# ML estimates for materials that may not exist (not first-principles results)

compound; space group; case; functional; remark; result
monolayer ZrS2 on 1T-TaS2; -; -; ML-r2SCAN+rVV10; -; ideal work of separation (unrelaxed) 0.25 J m⁻²
MAX-phase Ti2AlN(0001) on top of monoclinic AlNbO4(001); -; -; ML-r2SCAN+rVV10 with HSE06 band edges; this method failed a lab check; Φ_Bn 0.50 eV
(101) RuDyB2 surface; Pnma; -; ML-RPBE; -; nitrogen adsorption energy calculated with the RPBE functional -0.99 eV
Pd3Sc; P63/mmc; -; ML-DFT-r2SCAN; -; plasma energy ħω_p 3.99 eV
(20-1) CoTaB surface; P21/m; -; ML-DFT-r2SCAN; -; vacuum work function 4.47 eV
HfOS; P213; La-for-Hf substitution (LaHf); ML-DFT-HSE06; further charges may be stable; E(+/0) - E_VBM 0.29 eV
ScNi4Hf; F-43m; -; ML-DFT-r2SCAN; -; plasma energy ħω_p 3.27 eV
(010) Nb3Ta6Te2S3 surface; P21/m; -; ML-r2SCAN+rVV10; -; surface energy per unit area 1.07 J m⁻²
monolayer BiOBr contacted by CuZn(110); -; -; ML-r2SCAN+rVV10 with HSE06 band edges; this method failed a lab check; Φ_Bn -0.25 eV
BP(001) covered by NbIr; -; -; ML-r2SCAN with HSE06 band edges; this method failed a lab check; Φ_Bn 1.14 eV
Hf2CrFe3O9; C2/m; -; ML-r2SCAN+U; -; hole effective mass 18.0 m₀
amorphous Si81Ir19 oxynitride with 54% N; -; -; ML-r2SCAN+rVV10; a learned potential made the glass; Young's modulus of elasticity 163 GPa
Cu4Ir2S; Fd-3m; -; ML-DFT-r2SCAN; -; formation enthalpy 0.04 eV per atom
I4/mmm SrO2(001) on I-4 ZnGa2Te4(100); -; -; ML-r2SCAN+rVV10 with HSE06 band edges; -; valence band offset ΔE_v (positive if lower in the substrate) -0.33 eV
(011) Ga4NbSiSb2 surface; P2/c; -; ML-DFT-r2SCAN; -; surface energy per unit area 0.65 J m⁻²
(10-11) O3Ag5 surface; R-3m; -; ML-DFT-r2SCAN; -; *H2O adsorption energy ΔE from r2SCAN -0.74 eV